Estimated by a model fitted to DFT

P63/mmc AuSn(10-11) on P21/m TaSe3(001) by estimated r²SCAN+rVV10 => work of separation 0.78 J/m²
potassium auride oxide (110)/lanthanum scandate (001) by estimated r²SCAN+rVV10 => work of separation 0.73 J/m²
potassium phosphide (10-10)/germanium(110) by estimated r²SCAN+rVV10 => work of separation 0.9 J/m²
Fm-3m Cu(111) on I4/mmm OsAl2(001) by estimated r²SCAN+rVV10 (remark: this method failed a lab check: work of separation) => work of separation 3.12 J/m²
Ce(001) on YVO4(100) (zircon structure) by estimated r²SCAN+rVV10 (remark: this method failed a lab check: a work of adhesion's change between two substrates) => work of separation 1.78 J/m²
Im-3m Ta(100) on P6/mmm SrAg5(10-10) by estimated r²SCAN+rVV10 => work of separation 2.85 J/m²
bcc tungsten(110)/CaMg₂As₂(10-11) by estimated r²SCAN+rVV10 (remark: this method failed a lab check: work of separation) => work of separation 1.65 J/m²
hafnium(0001)/VIr₃(111) by estimated r²SCAN+rVV10 => work of separation 5.65 J/m²
Fd-3m YRh2(110) on Fm-3m SnF3(110) by estimated r²SCAN+rVV10 (remark: this method failed a lab check: work of separation) => work of separation 2.97 J/m²
gallium(III) selenide (010)/silver copper sulfide (010) by estimated r²SCAN+rVV10 => work of separation 0.56 J/m²
tantalum hemicarbide (0001)/NdPt₂(100) by estimated r²SCAN+rVV10 => work of separation 4.26 J/m²
PdHg(101)/praseodymium oxysulfide (0001) by estimated r²SCAN+rVV10 (remark: this method failed a lab check: work of separation) => work of separation 0.76 J/m²
vanadium monoboride (010)/hexagonal molybdenum ditelluride (0001) by estimated r²SCAN+rVV10 (remark: this method failed a lab check: work of separation) => work of separation 1.85 J/m²
Fm-3m Cu(100) on P4/mbm Hf3Ge2(100) by estimated r²SCAN+rVV10 => work of separation 3.25 J/m²
Cmcm Fe3Al2Si4(010) on P63/m Ti3Se4(10-10) by estimated r²SCAN+rVV10 => work of separation 2.38 J/m²
P63/mmc MnAs(10-10) on I4/mmm Sr2ZnN2(001) by estimated r²SCAN+rVV10 (remark: this method failed a lab check: work of separation) => work of separation 0.72 J/m²
P63/mmc Pt2B(10-10) on Fm-3m PbS(100) by estimated r²SCAN+rVV10 (remark: this method failed a lab check: work of separation) => work of separation 1.19 J/m²
tin dioxide (100)/PrCuS₂(001) by estimated r²SCAN+rVV10 => work of separation 1.03 J/m²
ruthenium diboride (001)/niobium pentoxide (100) by estimated r²SCAN+rVV10 (remark: this method failed a lab check: work of separation) => work of separation 1.85 J/m²
P63/mmc Be(10-11) on Fm-3m NaCl(100) by estimated r²SCAN+rVV10 (remark: this method failed a lab check: work of separation) => work of separation 0.34 J/m²
platinum(100)/molybdenum phosphide (0001) by estimated r²SCAN+rVV10 => work of separation 5.89 J/m²
platinum(100)/LaCu₂(0001) by estimated r²SCAN+rVV10 => work of separation 4.26 J/m²
chrome carbide (100)/LaMg₂(100) by estimated r²SCAN+rVV10 => work of separation 2.67 J/m²
Pm-3m HfRu(110) on I-42d AgAlSe2(101) by estimated r²SCAN+rVV10 (remark: this method failed a lab check: work of separation) => work of separation 1.97 J/m²